A fitted model's guesses for materials that may not exist (not simulated directly):

compound; space group; case; theory; remark; result
tetragonal K₂TeO₄ (potassium tellurate); I4/mmm; Sr-for-K substitution, growth conditions giving the lowest defect formation energy; ML-r²SCAN with HSE06 band edges; further charges may be stable; formation energy with the Fermi level at midgap -0.5 eV
Li2ZnSnTe2S2; C2; Mg on Li's site, in the growth that favours it most; ML-r²SCAN with HSE06 band edges; further charges may be stable; formation energy with the Fermi level at midgap 0.5 eV
hexagonal SnS₂ (tin disulfide); P6₃mc; C-for-S substitution, growth conditions giving the lowest defect formation energy; ML-r²SCAN+rVV10 with HSE06 band edges; further charges may be stable; formation energy with the Fermi level at midgap 3.7 eV
cubic BeTe₄Zn₃; P4̄3m; antisite Zn on the Te sublattice, growth conditions giving the lowest defect formation energy; ML-r²SCAN with HSE06 band edges; further charges may be stable; formation energy with the Fermi level at midgap 3.0 eV
triclinic ordered Hf₀.₈₇₅Zr₀.₁₂₅O₂; P1̄; Ni-for-Hf substitution, growth conditions giving the lowest defect formation energy; ML-r²SCAN with HSE06 band edges; further charges may be stable; formation energy with the Fermi level at midgap 0.9 eV
rhombohedral CFK₃O₃; R3̄c; antisite F on the O sublattice, growth conditions giving the lowest defect formation energy; ML-r²SCAN with HSE06 band edges; further charges may be stable; formation energy with the Fermi level at midgap 2.0 eV
rhombohedral BaTiO₃ (barium titanate); R3m; Na-for-Ba substitution, growth conditions giving the lowest defect formation energy; ML-r²SCAN with HSE06 band edges; further charges may be stable; formation energy with the Fermi level at midgap 0.2 eV
monoclinic La₂O₂(SO₄) (lanthanum oxysulfate); C2/c; C-for-O substitution, growth conditions giving the lowest defect formation energy; ML-r²SCAN with HSE06 band edges; further charges may be stable; formation energy with the Fermi level at midgap 5.1 eV
orthorhombic InS₃Sb; Pnma; Mg-for-In substitution, growth conditions giving the lowest defect formation energy; ML-r²SCAN+rVV10 with HSE06 band edges; further charges may be stable; formation energy with the Fermi level at midgap 0.4 eV
rhombohedral InLuS₂; R3̄m; Lu monovacancy, growth conditions giving the lowest defect formation energy; ML-r²SCAN+rVV10 with HSE06 band edges; further charges may be stable; formation energy with the Fermi level at midgap -0.6 eV
trigonal HfN₂Zn; P3m1; vanadium-for-Hf substitution, growth conditions giving the lowest defect formation energy; ML-r²SCAN with HSE06 band edges; further charges may be stable; formation energy with the Fermi level at midgap 1.5 eV
trigonal Ba₃S₂Se; P3̄m1; As-for-Se substitution, growth conditions giving the lowest defect formation energy; ML-r²SCAN with HSE06 band edges; further charges may be stable; formation energy with the Fermi level at midgap 0.8 eV
In4Sn3O12; P-1; interstitial Co; an ML model of the study of a defect (r²SCAN, against HSE06's band edges); further charges may be stable; defect formation energy (DFE) with EF at the center of the band gap, under defect-favoring growth conditions -1.3 eV
tetragonal AgGaSe₄Zn₂; I4̄2m; Mn-for-Ga substitution, growth conditions giving the lowest defect formation energy; ML-r²SCAN with HSE06 band edges; further charges may be stable; formation energy with the Fermi level at midgap 0.2 eV
tetragonal BaBe₂Er₂O₁₃P₆; P4̄2m; H interstitial; an ML model of the study of a defect (r²SCAN, against HSE06's band edges); further charges may be stable; defect formation energy (DFE) with EF at the center of the band gap, under defect-favoring growth conditions 1.3 eV
Sc4In2O9; P-3c1; F on O's site, in the growth that favours it most; ML-r²SCAN with HSE06 band edges; further charges may be stable; formation energy with the Fermi level at midgap -0.1 eV